Q: What does ML-r2SCAN+rVV10 give for B11 Cl2 Co4 Cu1 H16 in No. 2?
A: The effective mass of a hole (m*h) is 11.0 m0.

Task: estimate the ML-r2SCAN result for amorphous ZrSiOxNy (Zr:Si = 65:35, O:N = 75:25) (remark: a learned potential made the glass).
Answer: DC dielectric constant 17.8

Q: What does ML-HSE06 + SOC give for an In0.9375Ga0.0625As/In0.75Al0.25P heterostructure, strained to GaAs (001) (remark: this method failed a lab check)?
A: The valence band offset (In0.9375Ga0.0625As relative to In0.75Al0.25P) is 0.82 eV.

Q: What does an ML model of the study of adsorption in HSE06 (starting from r2SCAN's structures) give for the (102) face of Fe1 La2 Mg1 O6 in No. 14?
A: The CO adsorption energy (HSE06) is -0.70 eV.

Q: What does ML-HSE06 give for the (11-22) surface of GeSi2O6 in P3212 (from the bulk band edges)?
A: The valence band maximum below the vacuum level is 9.59 eV.

Task: estimate the ML-r2SCAN+rVV10 result for Ag2 Cd1 S4 Sn1 in No. 121.
Answer: mean κ_lat at 300 K with no phonon–isotope scattering (r2SCAN phonon BTE) 0.68 W/(m·K)

Task: estimate the ML-r2SCAN+rVV10 result for Pd(100)/single-layer α-In2Se3 (tetrahedral In down).
Answer: unrelaxed separation energy per unit area 1.85 J m⁻²

Task: estimate the ML-r2SCAN result for Ge(001) contacted by WRh3.
Answer: interface energy per unit area 0.30 J m⁻²